Estimated by a model fitted to DFT

α-quartz SiO2 in P3221, P on Si's site next to interstitial Na by estimated HSE → association energy (positive = bound) for neutral defects 3.72 eV
monoclinic hafnium dioxide, Zr(Hf)–Fe(i) complex by ML-estimated HSE → association energy (positive = bound) for Fermi energy at mid-gap 0.02 eV
wurtzite gallium(III) nitride, W(Ga)–H(i) complex by surrogate HSE → association energy (positive = bound) for neutral defects 1.85 eV
monoclinic gallia, Fe(Ga)–Y(Ga) complex by surrogate HSE → association energy (positive = bound) for Fe(Ga)^{•} + Y(Ga)^{×} ⇌ (Fe(Ga)-Y(Ga))^{•} 0.19 eV
C-type yttrium(III) oxide, Cl(O)–Va(O) complex by estimated HSE → association energy (positive = bound) for Cl(O)′ + Va(O)^{×} ⇌ (Cl(O)-Va(O))′ 0.38 eV
cubic boron monoarsenide in F-43m, no. 216, N(As)–Sc(B) complex by estimated HSE → association energy (positive = bound) for N(As)^{×} + Sc(B)^{×} ⇌ (N(As)-Sc(B))^{×} 1.22 eV
B1 magnesia, Nb(Mg)–Mn(i) complex by estimated HSE → association energy (positive = bound) for neutral defects 1.09 eV
fluorite calcium difluoride, C substitutional on F complexed with vanadium at an interstitial site by estimated HSE → association energy (positive = bound) for C(F)′′ + vanadium(i)^{×} ⇌ (C(F)-vanadium(i))′′ 1.17 eV
disilicon dinitride oxide in Cmc2_1, no. 36, B(Si)–Ni(Si) complex by ML-HSE → association energy (positive = bound) for B(Si)′ + Ni(Si)′ ⇌ (B(Si)-Ni(Si))′′ -0.3 eV
cubic gallium(III) arsenide, B(Ga)–Na(i) complex by ML-predicted HSE → association energy (positive = bound) for neutral defects -0.09 eV
diamond cubic elemental silicon in Fd-3m, no. 227, Pd(Si)–Cl(i) complex by surrogate HSE → association energy (positive = bound) for Pd(Si)′ + Cl(i)^{×} ⇌ (Pd(Si)-Cl(i))′ 1.34 eV
4H-SiC in P63mc, B on C's site next to Se on C's site by ML-estimated HSE → association energy (positive = bound) for B(C)′ + Se(C)^{•} ⇌ (B(C)-Se(C))^{×} 0.66 eV
m-zirconium oxide, Hf substitutional on Zr complexed with vanadium at an interstitial site by estimated HSE → association energy (positive = bound) for Hf(Zr)^{×} + vanadium(i)^{•} ⇌ (Hf(Zr)-vanadium(i))^{•} 0.04 eV
ordered Hf0.5Zr0.5O2 in Pc, no. 7, Cd(Zr)–La(Hf) complex, ordered alloy by surrogate HSE → association energy (positive = bound) for Fermi energy at the conduction band edge -0.16 eV
anatase TiO2 in I41/amd, Mg on Ti's site next to interstitial F by estimated HSE → association energy (positive = bound) for Mg(Ti)′′ + F(i)′ ⇌ (Mg(Ti)-F(i))′′′ 0.09 eV
bixbyite indium sesquioxide, S(O)–Zn(In) complex by estimated HSE → association energy (positive = bound) for S(O)^{••••} + Zn(In)^{•} ⇌ (S(O)-Zn(In))^{•••••} 3.9 eV